These calculated values have been blurred a little, so none is exact

According to approximate HSE06, the 1NN complex of N substituting for O with the O monovacancy in monoclinic ZrO2 has a thermodynamic charge transition level (+4/+1) from the valence band of 2.12 eV.
At the approximate HSE06 level, Mg replacing a Hf atom beside Al replacing a Hf atom in monoclinic HfO2 (remark: the host may rearrange around Al_Hf–Mg_Hf(0); the host may rearrange around Al_Hf–Mg_Hf(-1)) shows a E(0/-1) − E_VBM of 0.96 eV.